Source of all values: a machine-learned model estimating the named method's output, not calculations or measurements. Some random noise has been added.

Based on ML-DFT-HSE06, the total binding energy (neutral cluster relative to all its separate neutral parts, positive if bound) for a complex of one vacancy and one Sb and two C on adjoining lattice sites in diamond cubic Si (Fd-3m) is estimated at 2.83 eV.
ML-DFT-HSE06 predicts the Eb (isolated defects minus complex) for neutral defects for Cu on Ge's site next to interstitial S in rutile GeO2 (P42/mnm) to be 3.9 eV.
In this work, the energy of segregation (dopant at the optimal interface site minus dopant in the semiconductor) for the amorphous Ti₀.₆Zn₀.₄O₁.₆/SiGe (001) heterointerface hosting the boron interstitial (remark: an idealized interface; a learned potential made the glass) at the ML-DFT-r2SCAN level is -4.68 eV.
We report the ML-DFT-r2SCAN dopant segregation energy (best interface site relative to the semiconductor interior, negative if the interface is preferred) for an extra chromium atom between lattice sites at the boundary between Si (001) and a film of V₂C (remark: an idealized interface) as -2.71 eV.
This section concerns the In (101)/ZrO₂ (111) (baddeleyite type) junction incorporating carbon at a coverage of 0.31 ML (remark: this method failed a lab check: a work of adhesion's change between two substrates), whose work of separation in ML-r2SCAN+rVV10 is 0.7 J m⁻².
ML-DFT-HSE06 | boron on the germanium site paired with manganese on the silicon site in zinc-blende SiGe (F-43m, ordered alloy) | binding energy (positive if they attract) (between neutral defects) | 0.4 eV
Q: What is the ML-DFT-HSE06 binding energy E_b (neutral pair from neutral constituents, > 0 is attractive) for the As_Ge-Cl_Ge complex in diamond-cubic Ge? A: 1.2 eV.
Q: What is the ML-DFT-HSE06 complex binding energy (neutral pair from neutral constituents, positive means attraction) for a defect pair of an Ag interstitial and Fe on a lattice site in Si? A: 2.13 eV.
The relaxed work of adhesion that ML-DFT-r2SCAN assigns to the Mo (110)/orthorhombic perovskite-structured LaScO₃ (001) interface after the addition of 2.1 titanium atoms per square nanometre (remark: not checked against measurements) is 1.3 J m⁻².
Applied to a film of Rh (111) on lithium niobate-structured LiTaO₃ (10-10) with nitrogen at a coverage of 0.67 ML at the interface (remark: not checked against measurements), ML-DFT-r2SCAN gives the film-substrate work of separation (including relaxation, with the impurity remaining on the surface where it is more stable) as about 0.0 J m⁻².
In ML-DFT-HSE06, the E_bind for neutral defects (positive = bound) associated with a vacancy of Si next to S on Ge's site in zinc-blende SiGe (F-43m, an ordered alloy) is 2.76 eV.
Q: What is the ML-r2SCAN+rVV10 impurity-modified work of separation for Cu (111) on rutile-structured RuO₂ (110) with 2.6 atoms of oxygen per square nanometre where the two meet (remark: this method has passed no lab check, and failed one on pairs that react)? A: 1.7 J m⁻².
Evaluating the work of separation for the Al (111)/CrB-structured TaB (111) interface after the addition of a sheet density of 1.1e15 aluminum atoms per cm² (remark: this method has passed no lab check, and failed one on pairs that react) with ML-r2SCAN+rVV10 gives 2.25 J m⁻².
